Surrogate-model predictions

| Crystal | Symmetry | System | Functional | Result |
|---|---|---|---|---|
| hafnium dioxide | Pca21, no. 29 | vanadium in an interstitial position neighboring a substitutional lanthanum impurity at the hafnium site | estimated DFT-HSE06 | binding energy (positive if they attract) (Fermi level at the host's own trapped hole's level) 0.02 eV |
| beta-silicon nitride | - | substitutional calcium impurity at the silicon site neighboring a substitutional boron impurity at the silicon site (Ca_Si–B_Si) | ML-predicted DFT-HSE06 | binding energy (positive if they attract) (Fermi level at the conduction band's bottom) -0.82 eV |
| boron nitride | F-43m, no. 216 | manganese in an interstitial position neighboring a substitutional iron impurity at the boron site (Mn_i–Fe_B) | ML-predicted DFT-HSE06 | binding energy (positive if they attract) (Fe_B(0) + Mn_i(+1) → Fe_B–Mn_i(+1)) 1.76 eV |
| silicon | - | substitutional phosphorus atom neighboring a substitutional carbon atom (P_Si–C_Si) | ML-estimated DFT-HSE06 | binding energy (positive if they attract) (between neutral defects) -0.09 eV |
| α-quartz silicon dioxide | - | lithium in an interstitial position neighboring an oxygen vacancy defect (Li_i–Vac_O) | estimated DFT-HSE06 | binding energy (positive if they attract) (v_O(+2) + Li_i(+1) → v_O–Li_i(+3)) -1.63 eV |
| β-Ga2O3 | C2/m | S on O's site next to interstitial Fe | ML-predicted DFT-HSE06 | binding energy (positive if they attract) (S_O(0) + Fe_i(+1) → S_O–Fe_i(+1)) -0.01 eV |
| gallium(III) arsenide | - | oxygen in an interstitial position neighboring a substitutional yttrium impurity at the gallium site (O_i–Y_Ga) | ML-predicted DFT-HSE06 | binding energy (positive if they attract) (between neutral defects) 0.32 eV |
| cubic ZnTe | - | B on Zn's site next to Cl on Te's site | surrogate DFT-HSE06 | binding energy (positive if they attract) (Fermi level at mid-gap) -0.13 eV |
| magnesia | - | substitutional iron impurity at the magnesium site neighboring a substitutional carbon impurity at the oxygen site (Fe_Mg–C_O) | estimated DFT-HSE06 | binding energy (positive if they attract) (between neutral defects) 1.97 eV |
| wurtzite GaN | P63mc | Al on Ga's site next to Hf on Ga's site | ML-DFT-HSE06 | binding energy (positive if they attract) (Al_Ga(0) + Hf_Ga(+1) → Al_Ga–Hf_Ga(+1)) 0.02 eV |
| 4H-silicon carbide | P63mc, no. 186 | carbon vacancy defect neighboring a substitutional germanium impurity at the carbon site (Vac_C–Ge_C) | surrogate DFT-HSE06 | binding energy (positive if they attract) (Ge_C(0) + v_C(0) → Ge_C–v_C(0)) 1.24 eV |
| α-SnO | P4/nmm | Ga on Sn's site next to Nb on Sn's site | ML-DFT-HSE06 | binding energy (positive if they attract) (between neutral defects) 0.68 eV |